Surrogate-model predictions

Pm-3m NdHg(111) on Fm-3m ScSe(100)
functional: surrogate r2SCAN+rVV10
work of separation (WoS): 1.16 J/m^2

P63/mmc Zr(0001) on I4/mmm NbGa3(112)
functional: surrogate r2SCAN+rVV10
work of separation (WoS): 3.53 J/m^2

orthorhombic HfSi₂(010) grown on hexagonal Hf₅Ge₃(101̄0)
functional: surrogate r2SCAN+rVV10
work of separation (WoS): 4.26 J/m^2

Al3Sc(111) on Na2O(110) (antifluorite structure)
functional: surrogate r2SCAN+rVV10
remark: this method failed a lab check: a work of adhesion's change between two substrates
interfacial cleavage energy: 1.33 J/m^2